Machine-learning estimates, not calculations

estimated r2SCAN+rVV10 gives a film of tungsten diboride (0001) [P6₃/mmc] on rubidium iodide (110) [Fm3̄m] (remark: this method failed a lab check: work of separation) a work of separation of 0.7 J/m². estimated r2SCAN+rVV10 predicts that a film of Zr₅Si₃(0001) [P6₃/mcm] on NaErS₂(0001) [R3̄m] (remark: this method failed a lab check: work of separation) has a work of separation of 1.5 J/m². estimated r2SCAN+rVV10 gives a film of copper tungsten sulfide (001) [I4̄2m] on strontium oxide (100) [Fm3̄m] a work of separation of 0.4 J/m². estimated r2SCAN+rVV10 gives a film of magnesium(0001) [P6₃/mmc] on RbLaS₂(0001) [R3̄m] (remark: this method failed a lab check: work of separation) a work of separation of 0.2 J/m². estimated r2SCAN+rVV10 predicts that Pca21 ZrO2(110) on Cc Cu2GeS3(010) has a work of separation of 1.3 J/m². estimated r2SCAN+rVV10 gives a film of ZrIr₃(111) [Pm3̄m] on sodium bifluoride (112̄0) [R3̄m] (remark: this method failed a lab check: work of separation) a work of separation of 0.8 J/m². estimated r2SCAN+rVV10 predicts that a film of copper germanium sulfide (010) [Cc] on strontium molybdate (112) [I4₁/a] has a work of separation of 0.5 J/m². estimated r2SCAN+rVV10 predicts that a film of Zr₅Si₃(0001) [P6₃/mcm] on V₂GaC(0001) [P6₃/mmc] has a work of separation of 4.5 J/m².